Estimates, from a fitted model

For each compound: ML-estimated second-order elastic constant C11 [GPa]; ML-estimated total thermal conductivity [W/(m K)]; ML-estimated Debye temperature [kelvins]; ML-estimated formation enthalpy [eV/atom]
SrSi3 (Pm-3m) 112 13.3 419 -0.26
SrV2Cu2O8 116 2.06 375 -2.15
Au0.9Sb0.1 164 39.7 140 0.02
Ca3ScB3S9 73 1.64 345 -1.47
EuFe10Ag2 158 15.7 321 0.09
V15O28 307 3.50 641 -2.51
NbAlPd2 206 11.5 216 -0.58
Li3DyI3Cl3 30.4 0.62 170 -1.88
GeMo5P2 381 13.6 437 -0.41
MgSn2 67 29.6 203 -0.14
Mn0.91Co3.09 203 49.1 447 -0.10
Nb0.4Mo0.6 385 125 389 -0.12
Rb12Li6Br8O5 37.4 0.79 178 -1.72
NiCl0.1Br1.9 65 2.42 170 -0.73
Fe0.18Ni0.82 247 104 453 -0.08
Dy2Zr2S7 (Fd-3m) 133 1.02 319 -2.05